At the ML-r2SCAN level, SnMnCu$_{2}$Se$_{2}$O$_{2}$ (space group P$\bar{1}$) shows a predicted direct-gap volume deformation potential a$_{V}$ of -2.3 eV. At the ML-r2SCAN+U level, Na$_{2}$Fe$_{3}$P$_{4}$O$_{14}$ (space group P2$_{1}$/c) shows a predicted direct-gap volume deformation potential a$_{V}$ of 1.4 eV. At the ML-r2SCAN level, Zr$_{4}$FeRb$_{2}$O$_{10}$F (space group I4/m) shows a predicted direct-gap volume deformation potential a$_{V}$ of -1.0 eV.